Predictions of a model fitted to DFT for possibly hypothetical materials (not first-principles results):

We ran ML-r2SCAN+rVV10 on (As4S4)(S8)4 (C222) and found that its predicted band gap is 2.1 eV.
We ran ML-GGA-PBEsol on orthorhombic gold silicide AuSi (Cmcm) and found that its predicted band gap is 0.0 eV.
When tetragonal cobalt rhodium silicide Co3RhSi8 (I4/mmm) is calculated with ML-r²SCAN, the predicted band gap is 0.0 eV.
When rhombohedral yttrium hafnium mercury telluride Y12Hf2Hg4Te13 (R-3m) is calculated with ML-r2SCAN+rVV10, the predicted band gap is 0.0 eV.
When EuNpO4 (R-3m) is calculated with ML-r²SCAN, the predicted band gap is 0.1 eV.
We ran ML-r²SCAN on ScHfRhGa (P4mm) and found that its predicted band gap is 0.0 eV.
We ran ML-r2SCAN+rVV10 on tetragonal barium lanthanum silicide Ba9La6Si5 (I4mm) and found that its predicted band gap is 0.0 eV.
We ran ML-r2SCAN+rVV10 on cubic lead sulfide PbS2 (I-43m) and found that its predicted band gap is 0.7 eV.